the HfO2–Ir3Ru interface was studied in ML-r2SCAN (remark: a learned potential made the glass; this method failed a lab check), where its metal gate effective work function equals 4.7 eV. Within ML-r2SCAN, the HfO2–AuPt interface, with 7 interfacial O atoms per nm² (remark: a learned potential made the glass; this method failed a lab check) is found to have a metal gate effective work function of 6.4 eV. the Al2O3–crystalline Nb3TiN4 interface, with 2 interfacial O atoms per nm² was studied in ML-r2SCAN (remark: a learned potential made the glass; this method failed a lab check), where its metal gate effective work function equals 4.6 eV. Ti3Cu on amorphous Al2O3 with 7 O/nm² between them was studied in ML-r2SCAN (remark: a learned potential made the glass; this method failed a lab check), where its metal gate effective work function equals 3.7 eV. Within ML-r2SCAN, the ZrO2–Au3Ba interface (remark: a learned potential made the glass; this method failed a lab check) is found to have a metal gate effective work function of 3.6 eV. Within ML-r2SCAN, the ZrO2–TiY interface (remark: a learned potential made the glass; this method failed a lab check) is found to have a metal gate effective work function of 3.6 eV. the Al2O3–largely disordered LaPt interface, with 4.5 interfacial O atoms per nm² was studied in ML-r2SCAN (remark: a learned potential made the glass; this method failed a lab check), where its metal gate effective work function equals 3.4 eV. Within ML-r2SCAN, crystalline MoScN2 on amorphous Al2O3 with 7 O/nm² between them (remark: a learned potential made the glass; this method failed a lab check) is found to have a metal gate effective work function of 5.2 eV.